Q: What does ML-r2SCAN+rVV10 with HSE06 band edges give for lanthanum dihydride (111) (Fm-3m) on lead iodide (0001) (P6$_3$mc) [4H polytype] (remark: this method failed a lab check)?
A: The electron barrier is -0.48 eV.

Task: estimate the ML-DFT (r2SCAN) result for Ba$_6$MgBr$_{14}$ in R-3, no. 148.
Answer: estimated band gap 4.93 eV